Output of a DFT surrogate (not simulated directly)

formula  symmetry  system  theory  remark  result
Ba(PF₆)F  P1̄  -  ML-r²SCAN  -  bulk modulus 31.5 GPa
Li₃Al₃V₈ZnCu₃  Cm  -  ML-r²SCAN  -  ΔEf -0.10 eV/atom
barium terbium silver sulfide (BaTbAgS₃)  Cmcm  -  ML-r²SCAN  -  ΔEf -1.93 eV/atom
Sr₂Ni₂GeP  P2₁  -  ML-r²SCAN  -  ħω_p 2.75 eV
nickel(001) on top of Ti-terminated titanium diboride (0001)  -  -  ML-r2SCAN+rVV10  this method failed a lab check  interface separation energy 5.72 J/m²
Cs₂SnPtSeS₃  P222₁  -  ML-r2SCAN+rVV10  -  hole mass 3.5 m_0
CsRb3Zn2Pb2  Pm  -  ML-r2SCAN+rVV10  -  elastic shear modulus 6.6 GPa
SnAl2Te4  Pmna  neutral Sn vacancy, Sn-rich  ML-r2SCAN+rVV10  -  ΔEf 1.45 eV
TiAl(101) on BaF2(110) (fluorite structure)  -  -  ML-r2SCAN+rVV10 with HSE06 band edges  -  n-type SBH 2.37 eV
Cmcm ZrTe5(010) on P212121 BaGeO3(001)  -  -  ML-r2SCAN+rVV10  this method failed a lab check  work of separation per unit area 0.26 J/m²
film of nickel triphosphide on boron arsenide (001)  -  -  ML-r2SCAN with HSE06 band edges  this method failed a lab check  n-type SBH 1.12 eV
ordered Ba₀.₆Sr₀.₄Sn₃O₄  C2/m  -  ML-HSE  -  high-frequency relative permittivity 5.22
Na2TiAg2PdF12  P42/mnm  -  ML-r²SCAN  without LO-TO splitting  highest optical phonon frequency at Γ 617 cm^-1
silver(111) on top of calcium carbonate (101̄4)  -  -  ML-r2SCAN+rVV10 with HSE06 band edges  -  n-type SBH 3.71 eV
Ag2Ga2SeS3  Pm  S vacancy, in the growth that favours it most  ML-r2SCAN+rVV10 with HSE06 band edges  further charges may be stable  energy of defect formation with the Fermi level at the gap centre 1.23 eV
CaZrO₃ (calcium zirconate)  R3c  (011̄5) face  ML-r2SCAN+rVV10  -  γ_surf 1.70 J/m²
film of chromium diphosphide on zinc selenide (110)  -  -  ML-r²SCAN  -  interface energy E_int 1.51 J/m²
zinc telluride (ZnTe₂)  P2₁/c  at 300 K  ML-r2SCAN+U  -  isotopically pure lattice thermal conductivity 1.79 W/(m K)
Ca3Sc2Si4Ni10Rh3  R-3m  -  ML-r²SCAN  -  estimated bandgap energy 0.00 eV
strontium nickel arsenide (SrNi₄As₂)  Cmmm  -  ML-GGA-PBEsol  -  intrinsic resistivity at 300 K 28.0 μΩ cm
Mg₂Ge₃O₈  P6₃mc  paired Mg-on-Ge and Ge-on-Mg antisites, charge: 0  ML-r²SCAN  -  energy cost of swapping two nearby atoms 0.58 eV
ZnGa₂Te₄ (zinc gallium telluride)  I4̄  substitutional Fe impurity at the Ga site  ML-DD-RSH-CAM  further charges may be stable  E(0/+) - E_VBM 0.01 eV
silver mercury tin telluride (Ag₂HgSnTe₄)  I4̄  -  ML-r2SCAN+rVV10  -  effective mass of electrons 0.052 m_0
cesium manganese oxide (CsMnO₂)  P1̄  (010) face, from the bulk band edges  ML-HSE  -  ionisation energy 3.26 eV